Approximate values from a learned model for possibly hypothetical materials (not simulated directly):

Calculations on O vacancy in Y2O2S (P63/mmc) with ML-DD-RSH-CAM (remark: further charges may be stable) yield a transition level above valence band (+1/0) of 3.22 eV.